ML estimates for materials that may not exist (not calculations).

With ML-hybrid DFT (HSE06), we obtain for the (101) surface plane of BaCuLaTe3 (#62) (from the bulk band edges) an E_vac − E_VBM of 5.62 eV.
With ML-DFT (r2SCAN), we obtain for Sn6As4OS (Pmmm) a compression modulus of 56 GPa.
With ML-r2SCAN+rVV10, we obtain for the (110) surface plane of Cu2NbS4Tl (#40) an E_vac − E_VBM of 5.21 eV.
Calculations on Bi2Nb2Pt13 (#123) with ML-DFT (r2SCAN) yield a compression modulus of 186 GPa.
With ML-DFT (r2SCAN), we obtain for CoRh9Ir2 (P4/mmm) a resistivity ρ at 300 K of 15.7 micro-ohm cm.
With ML-r2SCAN+U, we obtain for As6Cu3Ga4O24 (#2) (remark: without LO-TO splitting) a highest-frequency Γ mode without LO–TO splitting of 954 cm⁻¹.
With ML-DFT (r2SCAN), we obtain for the (11-20) surface plane of GeO20Ra8Ti3 (#156) (from the bulk band edges) an E_vac − E_VBM of 3.84 eV.
With ML-r2SCAN with HSE06's shift, we obtain for hafnium aluminum silicon oxynitride glass (Al/(Hf+Al+Si) = 0.05, Si/(Hf+Al+Si) = 0.04, N/(N+O) = 0.62) (remark: a learned potential made the glass; this method failed a lab check) a predicted Tauc gap energy ET of 3.10 eV.